Within ML-r²SCAN, Ir2Si3 in I4/m is found to have a bulk modulus of 194 GPa.